This document contains no calculations or measurements, only machine-learned estimates of what each named method would give. Some random noise has been added.

Property: E_bind (energy cost of separating the pair) for neutral pair from neutral constituents; system: N replacing O paired with an interstitial Ti atom (N_{O}–Tiᵢ) in ferroelectric orthorhombic HfO₂; ML-HSE06 hybrid DFT value: 4.6 eV.
The ML-HSE06 hybrid DFT data give the binding energy Eb (neutral pair from neutral constituents, positive means attraction) for a complex of germanium-site lithium and germanium-site zinc in α-quartz GeO2 as 3.5 eV.
Evaluating the segregation energy per atom (most stable interface position minus a position inside the semiconductor) for the B-on-Ge substitution at the plane of contact between CuGa2 and Ge (111) (remark: an idealized interface) with ML-r2SCAN meta-GGA gives 0.12 eV.
The work of separation obtained with ML-r2SCAN meta-GGA for the interface between Ag (111) and Pd2Si (11-21) (Fe2P structure) containing Zr impurities at 6.6e14 cm⁻² (remark: not checked against measurements) is 2.3 J/m².
The ML-r2SCAN meta-GGA result for the work of separation (relaxed separated slabs minus the joined interface, per unit area, with the impurity on its preferred side) of the Au (111)/TiSi2 (010) (C49 structure) junction incorporating P at a dose of 1.3e15 cm^-2 (remark: not checked against measurements) is 0.46 J/m².
ML-HSE06 hybrid DFT | Bi on O's site next to interstitial Cu in Si2N2O (Cmc21) | binding energy (positive if they attract) (between neutral defects) | 3.26 eV
If you need the segregation energy (best interface site versus semiconductor bulk, negative values favour pile-up) for the Al_i defect at the interface that SiGe (110) forms with SrSi (remark: an idealized interface), ML-r2SCAN meta-GGA gives about -2.5 eV.
This section concerns an interstitial C atom at the ScIn3 (relaxed from COD 1539387)/Si (001) interface (remark: an idealized interface), whose bulk-to-interface segregation energy in ML-r2SCAN meta-GGA is about -2.3 eV.
The interfacial work of separation (both surfaces relaxed, impurity retained by the one that binds it more strongly) for an overlayer of Ni (001) on VC (001) (rock salt structure) with 13.0 C atoms per square nanometre at the buried interface (remark: this method has passed no lab check, and failed one on pairs that react), according to ML-r2SCAN+rVV10, is 2.3 J/m².
Question: For the Cu (111)/N-terminated TaN (0001) (tungsten carbide structure) interface after the addition of 1.9 atoms of S per square nanometre (remark: not checked against measurements), what is the relaxed interfacial work of separation in ML-r2SCAN meta-GGA? Answer: 1.2 J/m².
Using ML-r2SCAN meta-GGA, we find that the interfacial work of separation (both surfaces relaxed, impurity retained by the one that binds it more strongly) for the Au (111)/BaO (001) (rock salt structure) stack with 4.7 atoms of O per square nanometre between the layers (remark: not checked against measurements) is 0.20 J/m².
The predicted neutral complex binding energy for a single Ca atom replacing W in the first coordination shell of Bi on the S sublattice in monolayer WS2, using ML-HSE06 hybrid DFT, is 0.21 eV.
This section concerns Ca on Si's site next to Cu on Si's site in diamond cubic Si (Fd-3m), whose E_b for neutral pair from neutral constituents (positive = bound) in ML-HSE06 hybrid DFT is about 2.21 eV.
For Be on a host lattice site in the interfacial region of a-TiO2/Ge (001) (remark: an idealized interface; a learned potential made the glass), the segregation energy (dopant energy at the best interface site minus that inside the semiconductor) expected from ML-r2SCAN meta-GGA is -1.94 eV.
